Estimated by a model fitted to DFT

ML-predicted HSE06 run on α-quartz SiO2, single K interstitial next to Re on the Si sublattice finished: charge-neutral pair binding energy = 2.99 eV
estimated HSE06 run on alpha-SnO, substitutional Cd on the Sn sublattice paired with substitutional N on the O sublattice finished: binding energy (attraction positive) for Cd_Sn(0) + N_O(-1) → Cd_Sn–N_O(-1) = 0.08 eV
ML-HSE06 run on zinc-blende SiGe (F-43m), N_Ge substitutional defect and one Ga atom in place of a host Ge atom side by side, an ordered alloy finished: charge-neutral pair binding energy = 0.9 eV
ML-estimated HSE06 run on wurtzite ZnO, C on the O site next to Ge on the Zn site finished: charge-conserving binding energy for C_O(-1) + Ge_Zn(+2) → C_O–Ge_Zn(+1) = 2.1 eV